Within ML-r2SCAN+rVV10, a-Ge₂₇Te₂₆Se₄₇ (remark: a learned potential made the glass) is found to have a density (d) of 4.6 g/cm3.

the BiW–a-ZrO₂ interface was studied in ML-r²SCAN (remark: a learned potential made the glass; this method failed a lab check), where its effective work function equals 4.3 eV.

Within ML-r²SCAN, a (012)-oriented orthorhombic PuOsSi surface (space group Pnma) is found to have an electron work function of 3.3 eV.

Within ML-PBEsol, a (101)-oriented tetragonal Zr₂C surface (space group P4₂/mnm) is found to have an electron work function of 3.1 eV.